A fitted model's guesses for possibly hypothetical materials (not simulated directly).

SnTaO2N in I4/mcm, No. 140, (103) slab / ML-r2SCAN meta-GGA / surface energy 0.6 J/m²
scandium tantalate (110) (P2/c) deposited on Ba4Ta2O9(0001) (P63/m), fit 2 / ML-r2SCAN+rVV10 with HSE06 band edges / valence offset (film less substrate) -1.3 eV
KTlGa2Te3 in P2/m, No. 10 / ML-r2SCAN+rVV10 / estimated band gap 1.0 eV
NaTi9Ta3C8O6 in P31m / ML-r2SCAN meta-GGA / bulk modulus 122 GPa
KDyS2 in R-3m, No. 166, temp. 300 K / ML-r2SCAN+rVV10 / isotopically pure lattice thermal conductivity 5 W/(m K)
a-Ca0.55Al0.18Mg0.14Sn0.13Ox / ML-r2SCAN meta-GGA (remark: a learned potential made the glass) / static dielectric constant 12
InYO2 in R32, No. 155, (0001) slab / ML-r2SCAN+rVV10 / ionization potential 4.7 eV
antimony(0001)/potassium tantalate (110) (cubic perovskite structure) interface / ML-r2SCAN+rVV10 (remark: this method failed a lab check) / work of separation 0.3 J/m²
TmP2O6 in C2/m / ML-HSE06 hybrid DFT (remark: 4f levels left out) / estimated band gap 5.6 eV
C8H10BaN4O8 in P-1 / ML-r2SCAN+rVV10 / estimated band gap 3.7 eV
Cr(BF4)2 in C2/m, No. 12, (010) slab, from the bulk band edges / ML-r2SCAN+U / ionization potential 6.8 eV
Na2HfS3 in Fddd, No. 70 / ML-r2SCAN+rVV10 (remark: without LO-TO splitting) / top optical phonon 332 cm⁻¹